Estimates from a network trained on simulations for known or invented materials.

We ran ML-r2SCAN+rVV10 on the (100) facet of Y2CaSnO6 (space group P21/c, no. 14) and found that its ionisation energy is 5.64 eV.